# Estimates from a network trained on simulations for known or invented materials

Calculations on Ga₂Ba₃Sb₄ (110) (C2/m, #12) with ML-RPBE yield a ΔE_H (RPBE) of 0.15 eV.
With ML-RPBE, we obtain for Al₂Ga₂Y (101) (I4/mmm, #139) a ΔE_O (RPBE) of -1.51 eV.
With ML-RPBE, we obtain for the (110) surface of SrCu2Ga3 (Cmcm) a ΔE_O (RPBE) of -0.79 eV.
Calculations on Al₆CoSc₂ (010) (Cmmm, #65) with ML-BEEF-vdW, on RPBE's structures yield a ΔE_ads of H* (DFT, BEEF-vdW) of -0.31 eV.
Calculations on Pt₇Sc (100) (Fm-3m, #225) with ML-r²SCAN yield an energy of adsorption of OH (r²SCAN meta-GGA) of -0.56 eV.
With ML-BEEF-vdW, on RPBE's structures, we obtain for the (001) surface of MoRu (Pmma) a ΔE_ads of O* (DFT, BEEF-vdW) of -1.09 eV.
Calculations on the (001) surface of Lu4CBi2 (I4/mmm) with ML-RPBE yield a ΔE_H (RPBE) of -0.08 eV.
Calculations on TaSb (0001) (P6₃/mmc, #194) with an ML model of the study of adsorption in HSE06+D4 (starting from r2SCAN's structures) yield a H adsorption energy (HSE06+D4) of -1.24 eV.
With ML-r²SCAN, we obtain for the (102) surface of GaAl3N4 (I-42m) an energy of oxygen adsorption with the regularized-restored SCAN (r²SCAN) functional of 1.14 eV.
Calculations on Ag₅NiCo₅Ga₂ (201) (Cmmm, #65) with ML-RPBE yield a ΔE_H (RPBE) of -0.25 eV.
With an ML model of the study of adsorption in HSE06 (starting from r2SCAN's structures), we obtain for Cu₃Ni (111) (Pm-3m, #221) a DFT-HSE06 adsorption energy of atomic sulfur of -1.42 eV.
Calculations on TaTiCN (10-12) (P6₃mc, #186) with ML-RPBE yield a ΔE_H (RPBE) of -1.01 eV.
With ML-RPBE, we obtain for Cu₇IrNi₁₄Pd₁₈ (0001) (R3m, #160) a ΔE_C (RPBE) of 2.89 eV.
With ML-RPBE, we obtain for TaOC₂ (10-14) (R-3m, #166) a ΔE_H (RPBE) of -0.29 eV.
Calculations on SnIn₂Zr (111) (P4/mmm, #123) with ML-r²SCAN yield an energy of fluorine adsorption with the regularized-restored SCAN (r²SCAN) functional of -1.48 eV.
Calculations on LaHfSb (001) (I4/mmm, #139) with an ML model of the study of adsorption in HSE06 (starting from r2SCAN's structures) yield an energy of adsorption of NH from the Heyd–Scuseria–Ernzerhof (HSE06) functional of -0.55 eV.